Machine-learning estimates, not calculations

RuAl(110) on In2O3(11−20) (corundum structure) | estimated r2SCAN+rVV10 (remark: this method failed a lab check: a work of adhesion's change between two substrates) | work of separation: 2.51 J m-2
LuIr₂(100) [Fd3̄m]/SnO(001) [P4/nmm] interface | estimated r2SCAN+rVV10 (remark: this method failed a lab check: work of separation) | work of separation: 1.85 J m-2
YRh₂(100) [Fd3̄m]/WSi₂(001) [I4/mmm] interface | estimated r2SCAN+rVV10 | work of separation: 4.08 J m-2
Pt₃Ge(101) [I4/mcm]/Sr(0001) [P6₃/mmc] interface | estimated r2SCAN+rVV10 | work of separation: 2.79 J m-2
Pd(001)/NbC(110) interface | estimated r2SCAN+rVV10 (remark: this method has passed no lab check, and failed one on pairs that react) | work of separation: 4.11 J m-2
Nb₃Au(111) [Pm3̄n]/NbGa₃(001) [I4/mmm] interface | estimated r2SCAN+rVV10 | work of separation: 3.41 J m-2
CuAu(001) [P4/mmm]/ScPt₃(100) [Pm3̄m] interface | estimated r2SCAN+rVV10 | work of separation: 4.64 J m-2
ZnSe₂(110) [Pa3̄]/Cu₂O(110) [Pn3̄m] interface | estimated r2SCAN+rVV10 | work of separation: 1.18 J m-2
MgPd(111) [Pm3̄m]/Nb₃Sn(100) [Pm3̄n] interface | estimated r2SCAN+rVV10 | work of separation: 3.39 J m-2
TiSe₂(0001) [P3̄m1]/CrO₂(110) [P4₂/mnm] interface | estimated r2SCAN+rVV10 | work of separation: 0.67 J m-2
ScB₂(112̄0) [P6/mmm]/YAg(111) [Pm3̄m] interface | estimated r2SCAN+rVV10 | work of separation: 2.88 J m-2
NiGe(001) [Pnma]/PdTe₂(0001) [P3̄m1] interface | estimated r2SCAN+rVV10 | work of separation: 1.21 J m-2
TiAl(101) on Si-ended CoSi(111) (FeSi structure) | estimated r2SCAN+rVV10 (remark: this method has passed no lab check, and failed one on pairs that react) | work of separation: 3.79 J m-2
Cu₆Sn₅(100) [C2/c]/GaF₃(101̄4) [R3̄c] interface | estimated r2SCAN+rVV10 (remark: this method failed a lab check: work of separation) | work of separation: 0.65 J m-2
VN(100) [Fm3̄m]/Ta(110) [Im3̄m] interface | estimated r2SCAN+rVV10 | work of separation: 3.67 J m-2
P6/mmm NdGa2(0001) on Pm-3n Nb3Au(111) | estimated r2SCAN+rVV10 | work of separation: 3.48 J m-2
Au(111) [Fm3̄m]/Fe₂O₃(0001) [R3̄c] interface | estimated r2SCAN+rVV10 (remark: this method failed a lab check: work of separation) | work of separation: 1.19 J m-2
P-6m2 WC(10-10) on P-4m2 HgCdTe2(112) [zincblende (110)] | estimated r2SCAN+rVV10 (remark: this method failed a lab check: work of separation) | work of separation: 0.84 J m-2
In(110) [I4/mmm]/Ag₃PS₄(100) [Pmn2₁] interface | estimated r2SCAN+rVV10 (remark: this method failed a lab check: work of separation) | work of separation: 0.8 J m-2
P6/mmm HfB2(11-20) on Cmcm Ta3N5(110) | estimated r2SCAN+rVV10 (remark: this method failed a lab check: work of separation) | work of separation: 3.56 J m-2
Ir₂P(111) [Fm3̄m]/LiF(100) [Fm3̄m] interface | estimated r2SCAN+rVV10 (remark: this method failed a lab check: work of separation) | work of separation: 0.31 J m-2
Tl(101̄1) [P6₃/mmc]/PtGe₂(101) [Pnnm] interface | estimated r2SCAN+rVV10 | work of separation: 1.28 J m-2
I4/mcm Ni2B(211) on Pm-3n W(100) | estimated r2SCAN+rVV10 | work of separation: 5.36 J m-2
MgAg(100) [Pm3̄m]/Pt(100) [Fm3̄m] interface | estimated r2SCAN+rVV10 | work of separation: 4.02 J m-2
Cmcm HfSi2(021) on Fm-3m ThN(100) | estimated r2SCAN+rVV10 | work of separation: 2.04 J m-2
Sr₃SiO(010) [Pnma]/Sr₄P₂O(001) [I4/mmm] interface | estimated r2SCAN+rVV10 | work of separation: 1.13 J m-2
P6/mmm ThNi2(10-10) on P-3m1 SrZn2P2(10-11) | estimated r2SCAN+rVV10 (remark: this method failed a lab check: work of separation) | work of separation: 2.13 J m-2
Fm-3m LaSe(100) on Fm-3m BaSe(100) | estimated r2SCAN+rVV10 (remark: this method failed a lab check: work of separation) | work of separation: 0.49 J m-2
Nb₂B₃(010) [Cmcm]/Nb₃B₂(100) [P4/mbm] interface | estimated r2SCAN+rVV10 | work of separation: 5.02 J m-2
V₃Ge(100) [Pm3̄n]/NbAs(001) [I4₁md] interface | estimated r2SCAN+rVV10 | work of separation: 4.93 J m-2
TaRu(111) [P4/mmm]/Pd₂B(101) [Pnnm] interface | estimated r2SCAN+rVV10 | work of separation: 4.05 J m-2
I4/mmm Ca4Sb2O(001) on I-4 BAsO4(100) | estimated r2SCAN+rVV10 | work of separation: 0.64 J m-2